Rough figures, taken from calculations and perturbed at random

approximate HSE06 run on polar orthorhombic HfO2 (Pca21), Sr on Hf's site next to Ti on Hf's site finished: fixed-charge binding energy (q = -3) = -0.16 eV
approximate HSE06 run on α-Al2O3, N at a site normally held by O paired with N at a site normally held by O at nearest-neighbour distance finished: binding energy (positive if they attract) (N_O(0) + N_O(0) → N_O–N_O(0)) = 1.31 eV